A fitted model's guesses (not simulated directly):

[ML-r²SCAN] LaLu2SiC [P-4m2]: compression modulus = 85 GPa
[ML-HSE] K3Sc3SiS8 [R-3m]: estimated band gap Eg = 1.74 eV